Surrogate-model predictions

baddeleyite-type HfO2, Y_Hf-Br_O complex / ML-predicted HSE06 (remark: shallow levels aren't counted) / E_CBM - E(0/−) 0.33 eV
hexagonal La2O3 [P-3m1], Mg on La's site next to interstitial C / ML-estimated HSE06 (remark: shallow levels aren't counted) / E_CBM - E(+/−) 1.98 eV
monoclinic ordered Hf0.5Zr0.5O2 [No. 7], Zn_Hf-Sr_Hf complex, ordered alloy / estimated HSE06 (remark: shallow levels aren't counted) / E_CBM - E(0/−) 4.44 eV
cubic Sc2O3, Si_Sc-La_Sc complex / ML-HSE06 (remark: shallow levels aren't counted) / E_CBM - E(+/−) 0.74 eV
monoclinic Ga2O3, Fe_i-Li_Ga complex / ML-estimated HSE06 (remark: shallow levels aren't counted) / E_CBM - E(+/0) 3.06 eV
AlN, Re_Al-O_N complex / ML-HSE06 (remark: shallow levels aren't counted) / E_CBM - E(3+/2+) 4.39 eV
monoclinic ZrO2, N_i-Se_O complex / ML-predicted HSE06 (remark: shallow levels aren't counted) / E_CBM - E(7+/5+) 4.83 eV
α-Al2O3 [R-3c], Hf on Al's site next to interstitial Cu / ML-HSE06 (remark: shallow levels aren't counted) / E_CBM - E(3+/2+) 5.96 eV
MgO, Fe_Mg-Cl_O complex / ML-estimated HSE06 (remark: shallow levels aren't counted) / E_CBM - E(2+/+) 3.86 eV
beta-Si3N4, Sr_Si-Cd_Si complex / surrogate HSE06 (remark: shallow levels aren't counted) / E_CBM - E(3−/4−) 2.41 eV
Si, N_Si-F_Si complex / surrogate HSE06 (remark: shallow levels aren't counted) / E_CBM - E(+/0) 0.36 eV
3C-SiC, V_Si-Bi_C complex / ML-estimated HSE06 (remark: shallow levels aren't counted) / E_CBM - E(2+/+) 1.95 eV